Estimated by a model fitted to DFT

Formula & Method & Remark & Work of separation [J/m²] \\
\hline
PdTe(10-10) (P6₃/mmc) grown on PdGe(101) (Pnma) & ML-r2SCAN+rVV10 & - & 1.53 \\
Ti₃AlN(110) (Pm-3m) grown on Mn₅Ge₃(10-10) (P6₃/mcm) & ML-r2SCAN+rVV10 & - & 3.76 \\
SrAs(10-10) (P-62m) grown on Rh₂S₃(001) (Pbcn) & ML-r2SCAN+rVV10 & - & 2.3 \\
LaRu₂(100) (Fd-3m) grown on BaAu₂P₄(001) (Fddd) & ML-r2SCAN+rVV10 & this method failed a lab check: work of separation & 2.93 \\
NiSi(001) (Pnma) grown on Al₂O₃(01-12) (R-3c) & ML-r2SCAN+rVV10 & this method failed a lab check: work of separation & 1.53 \\
NbAs(103) (I4₁md) grown on Ni₃B(011) (Pnma) & ML-r2SCAN+rVV10 & - & 3.05 \\
Ni₃Si(110) (Pm-3m) grown on Zr₅Si₃(10-10) (P6₃/mcm) & ML-r2SCAN+rVV10 & - & 4.64 \\
Ta₃B₂(111) (P4/mbm) grown on InP(110) (F-43m) & ML-r2SCAN+rVV10 & this method failed a lab check: work of separation & 2.78 \\
P-3m1 PtSe2(0001) on P-3m1 MgCl2(0001) & ML-r2SCAN+rVV10 & this method failed a lab check: work of separation & 0.26 \\
Sb₂Te(0001) (P-3m1) grown on CsAgO(110) (I4/m) & ML-r2SCAN+rVV10 & this method failed a lab check: work of separation & 0.31 \\
CdSnP₂(101) (I-42d) grown on BaSnO₃(110) (Pm-3m) & ML-r2SCAN+rVV10 & - & 1.19 \\
NbTe₂(20-1) (C2/m) grown on LuIr₂(100) (Fd-3m) & ML-r2SCAN+rVV10 & - & 1.69 \\